Estimates, from a fitted model

For each compound: ML-estimated formation energy [eV/atom]; ML-estimated room-temperature thermal conductivity [W/(m K)]; ML-estimated linear thermal expansion coefficient [10⁻⁶/K]; ML-estimated Young's modulus [GPa]; ML-estimated hardness H [GPa]
Cr₁.₀₃Fe₀.₉₇O₃ is -2.05, 10.3, 8.7, 250, 11.4
CuSe₄N₄Cl₂ is 0.16, 1.77, 26.8, 20.1, 1.21
LuBr3 is -2.12, 1.48, 22.3, 24.0, 0.72
ScPd₅ is -0.50, 47.7, 11.0, 166, 2.92
Re₂Si is -0.25, 16.4, 7.6, 337, 13.3
Mg₂Zn is -0.09, 62, 23.8, 70, 2.56
Sn₀.₇₃Pt₀.₂₇ is -0.41, 19.9, 13.4, 108, 3.96
Mo₀.₀₄₈₅V₀.₉₂₁₅As₂ (#140) is -0.40, 4.72, 10.8, 229, 7.4
Ni₁₆S₇ is -0.36, 9.7, 13.9, 144, 3.31
V₄In is -0.04, 7.7, 8.8, 173, 4.32
Ba₂I₃F₁₃ is -2.36, 0.72, 27.8, 27.0, 1.50
P₂WCl₁₆ is -0.83, 1.03, 31.8, 12.8, 0.91
YbIn2 is -0.50, 9.9, 18.2, 73, 1.91
Mg₂₄Sc₅ is -0.05, 40.3, 19.7, 59, 1.17
HoSi₃H₁₅ is -0.07, 2.62, 23.8, 22.2, 1.85
InAg3Se3 is -0.32, 0.300, 14.5, 34.0, 0.89